Q: What does ML-r2SCAN+rVV10 give for a cubic YIr2(110)/orthorhombic LaGaO3(001) stack (remark: this method failed a lab check)?
A: The work of separation W_sep is 2.53 J/m2.

Task: estimate the ML-r2SCAN meta-GGA result for ScPd on diamond(110).
Answer: interface energy 3.20 J/m2

Q: What does an ML model of the study of a defect (r2SCAN, against HSE06's band edges) give for interstitial Hf in Zn3Cr2O9 (P21/m) (remark: further charges may be stable)?
A: The E_f(defect) at EF = (EV + EC)/2 for the most favorable chemical potentials is 2.80 eV.

Q: What does ML-HSE06 + spin-orbit coupling give for the junction between In0.4375Ga0.5625As0.1875P0.8125 and In0.25Al0.75P on Ga0.75Al0.25As(001) (remark: this method failed a lab check)?
A: The conduction-band edge of the second layer above that of the first layer is -0.15 eV.

Q: What does ML-r2SCAN meta-GGA give for a neutral Ti vacancy in Mg3Ti15Si12C (I4mm) (Ti-rich)?
A: The formation energy E_f is 1.73 eV.

Task: estimate the ML-r2SCAN, quasi-harmonic to first order result for Ca3YZn4 (P4/mmm).
Answer: mean linear thermal expansion coefficient at room temperature from r2SCAN 17.8 ppm/°C

Q: What does ML-r2SCAN meta-GGA give for Fe0.52Si0.06N0.42 glass (remark: a learned potential made the glass)?
A: The dens. is 5.87 g/cc.

Task: estimate the ML-r2SCAN with hybrid band edges result for Hf0.9Sn0.1O2/4H-SiC (remark: a learned potential made the glass; this method failed a lab check).
Answer: conduction-band offset ΔEc (insulator minus the semiconductor) 0.47 eV